Estimated by a model fitted to DFT

formula	space group	system	functional	remark	result
monoclinic HfO2	P21/c	interstitial beryllium beside substitutional titanium on the hafnium sublattice	ML-HSE06	shallow levels aren't counted	ε(-1/-2) measured down from the conduction band edge 0.34 eV
4H-SiC	-	Mg at a site normally held by Si immediately neighbouring a single F interstitial	ML-predicted HSE06	-	Fermi-level-dependent binding energy at mid-gap 0.91 eV
ZrO2	-	As on the O site paired with a O vacancy [+3], tetragonal	ML-predicted r2SCAN	-	migration barrier 1.93 eV
wurtzite GaN	-	first-neighbour pair formed by an extra N atom between lattice sites and an interstitial Be atom	ML-estimated HSE06	-	binding energy (positive if they attract) (Be_i(+2) + N_i(-1) → Be_i–N_i(+1)) 2.66 eV
θ-Al2O3	-	+1 state of interstitial Cr atoms	ML-predicted r2SCAN	-	activation energy for migration 0.42 eV
diamond cubic Si	Fd-3m	Mn_i-Si_i pair	estimated HSE06	-	binding energy with pair and constituents neutral 2.36 eV